To the reader: each result here is what a machine-learned model estimates the named functional would give, not a calculation or measurement. Some random noise has been added.

Within the ML-estimated DFT (r2SCAN) approximation, the relaxed work of adhesion for gallium(010) on thorium dioxide (110) with 2/3 ML of oxygen trapped beneath the film (remark: not checked against measurements) takes the value 1.0 J/m².
The relaxed separation work for indium(101) on sodium fluoride (001) with silicon at a dose of 1.3e15 cm^-2 trapped beneath the film (remark: not checked against measurements), according to ML-estimated DFT (r2SCAN), is 0.3 J/m².
The value we adopt for the ML-estimated DFT (r2SCAN) work of adhesion (energy per area to part the interface into relaxed surfaces, leaving the impurity where the energy is lower) of the rhenium(0001)/Ta-terminated ditantalum boride (001) interface after the addition of hydrogen at a dose of 9.0e14 cm^-2 (remark: not checked against measurements) is 4.0 J/m².
Estimated work of separation (relaxed, with the impurity staying on whichever surface gives the lower energy) for zinc(0001) on lanthanum scandate (100) with boron impurities at 7.3e14 cm⁻² trapped beneath the film (remark: this method failed a lab check: a work of adhesion's change between two substrates) (ML-estimated r2SCAN+rVV10): 1.08 J/m².
Note that the ML-estimated r2SCAN+rVV10 work of separation for niobium pentoxide (111) coated with molybdenum(110), with silicon at 11.9 atoms per nm² at the boundary (remark: this method failed a lab check: a work of adhesion's change between two substrates) is about 1.1 J/m².
[ML-estimated DFT (r2SCAN)] The work of separation for Al3Sc(111) bonded to tantalum disilicide (0001) with magnesium at 1/2 monolayer coverage in between (remark: not checked against measurements) is about 1.6 J/m².
Turning to bismuth(0001) in contact with yttrium oxyfluoride (0001) across an interface containing 2.7 carbon atoms per square nanometre (remark: not checked against measurements), the ML-estimated DFT (r2SCAN) work of separation after relaxation amounts to 0.1 J/m².
